Estimates for ideal, clean interfaces

When the tetragonal SrGa₄ (101)/hexagonal NbAu₂ (101̄0) interface is calculated with estimated r²SCAN+rVV10, the work of interfacial separation is 3.1 J m⁻².